Estimates, from a fitted model

Each compound, then its ML-estimated elastic constant C33 [gigapascals]
As₅O₃ | 55
AlSe | 32.2
BiS₄V | 53
Ca₀.₆Zn₀.₄BrF | 38.2
NbNi2B2C | 424
CHoLu₂Mn₂ | 143
Hf₀.₀₂₇₃Mg₀.₀₂₉Zr₀.₀₀₁₇Al₀.₉₄₂N | 343
F₂ | 11.0
Mg0.97Al0.03H2O2 | 53